Estimates, from a fitted model

For each compound: ML-estimated band gap [eV]; ML-estimated total thermal conductivity [W/(m K)]
BrCa2GaO3: 4.64 3.05
CMoO11P3: 2.32 3.85
orthorhombic Er2EuS4 (Pnma, orthorhombic): 1.87 1.55
Ba2Ta2O7: 4.04 1.75
HO12Ta3Te2: 3.84 1.58
HgLa2S4: 2.26 1.05
O2Sn0.95Y0.05: 3.99 46.1
LiGa0.36In0.64Te2: 1.78 2.39
Bi4Ca5Mg10O23Tc: 2.13 2.16
SnS0.01O0.99: 1.06 5.00
GaGe5KLa4Se18: 1.89 0.70
Na24Si122.4C13.6: 1.14 7.2
orthorhombic LiY0.8Er0.2Se2 (Pna21, orthorhombic): 2.76 1.80
Ag4Sb8Se24Sn5: 0.92 0.60
Al3As3Ir: 1.23 4.20
Ce0.3Sc0.7V2BiO8: 2.43 1.78
YZnAs0.96P0.04O: 1.91 2.90
AgTa2Te6Tl: 0.18 0.58
FeGe2O6Sr: 2.59 2.98
AgGeS4Sc: 2.09 1.01
TaCu3SeO3: 2.16 1.62
Dy5S7: 2.74 2.02
LiZn4P3: 1.58 4.05
Sn2InSbTe5 (Pnma): 0.41 0.469
Sr0.1Ge0.9As2: 1.14 2.29
RbNiH3: 2.49 15.1
Ca6Ce3Fe6O22Si2: 2.01 2.88
Ca2.99Tb1.01Bi3: 0.24 1.27
PtSSe: 0.85 15.4
Ca2MoN6Ni: 1.55 5.00
Bi2S4Zn: 1.37 0.90
S3Ru: 1.43 11.8